Cu(111)–single-layer SnS₂ interface
functional: ML-r2SCAN+rVV10
work per unit area to rigidly separate the interface: 1.96 J/m2

rhombohedral LaCsO₂ (space group #166)
functional: ML-r²SCAN
bulk modulus K: 70 GPa

film of Si₀.₇Y₀.₃O₁.₈₅ on Si
functional: ML-r2SCAN with hybrid band edges
remark: a learned potential made the glass; this method failed a lab check
conduction band discontinuity (Si₀.₇Y₀.₃O₁.₈₅ relative to Si): 2.38 eV

tetragonal GaBe₂AgS₄ (space group #121)
functional: ML-HSE
predicted band gap: 3.51 eV

ZnO(101̄0)–WB₂ interface
functional: ML-r²SCAN
interfacial energy per unit area (γ_int): 1.48 J/m2

monolayer PtS2 on Os(10-10)
functional: ML-r2SCAN+rVV10 with HSE06 band edges
remark: this method failed a lab check
n-type Schottky barrier height: 1.52 eV

In4Ag4As5 (space group Cm)
functional: ML-r2SCAN+rVV10, from the Fermi surface
mean intraband plasma frequency: 2.29 eV

Al3Zn2Ge2N7 (space group P-1)
functional: ML-r²SCAN
Tr(κL)/3 of the isotopically pure material at room temperature (BTE, r2SCAN functional): 56 W/m-K

cubic Sn₄PtNi₂ (space group #225)
functional: ML-r2SCAN+rVV10
predicted band gap: 0.00 eV

amorphous Sb₁₇Ge₁₆As₇Se₆₀
functional: ML-r2SCAN+D3
remark: a learned potential made the glass
predicted band gap Eg excluding band-tail states: 1.68 eV

monoclinic NbRbOBr₄ (space group #5)
functional: ML-r2SCAN+U and HSE06
εs: 8.1

tetragonal SnHgCu₂S₄ (space group #121), Gd_Hg
functional: ML-HSE
remark: further charges may be stable; 4f levels left out
(+/0) charge transition level above the VBM: 0.67 eV

hexagonal NH₄VBr₃ (space group #173), (112̄0) face
functional: ML-r2SCAN+U
specific surface energy: 0.19 J/m2

monoclinic RuHf₄Ca (space group #12)
functional: ML-r²SCAN
rigidity modulus: 45.1 GPa

junction between Zn₀.₅₆₂₅Cd₀.₄₃₇₅S₀.₄₃₇₅Se₀.₅₆₂₅ and In₀.₈₇₅Ga₀.₁₂₅As₀.₆₈₇₅P₀.₃₁₂₅, (001) orientation, at the in-plane lattice constant of InP
functional: ML-HSE06+SOC
remark: this method failed a lab check
CBO (In₀.₈₇₅Ga₀.₁₂₅As₀.₆₈₇₅P₀.₃₁₂₅ relative to Zn₀.₅₆₂₅Cd₀.₄₃₇₅S₀.₄₃₇₅Se₀.₅₆₂₅): -0.36 eV

Fe4Co2Ni3 (space group I-4m2)
functional: ML-r²SCAN
ωp: 6.45 eV